# Properties predicted by machine learning for possibly hypothetical materials (not calculations)

formula  space group  theory  formation energy from the elements [eV per atom]
Sr5TbNb6Sn6Rh  #156  ML-DFT-r2SCAN  -0.39
YAg5Te4  #2  ML-DFT-r2SCAN  -0.47
Sc2NiGe2  #99  ML-DFT-r2SCAN  -0.77
ZnAsSe  #4  ML-DFT-r2SCAN  -0.47
Ag2MgSiS4  #82  ML-r2SCAN+rVV10  -0.78
BaY2W6  P6/mmm  ML-DFT-r2SCAN  0.25
Bi3VO6  #36  ML-r2SCAN+U  -1.60
Ti3Ge3TeMo3Rh  #162  ML-DFT-r2SCAN  -0.45
TlGaZrBr6  #163  ML-r2SCAN+rVV10  -1.21
CsEu(SeO3)2  #15  ML-DFT-r2SCAN  -1.73
Ti7Ge  #139  ML-DFT-r2SCAN  -0.17
CoTe26Au3C12  #121  ML-DFT-r2SCAN  0.26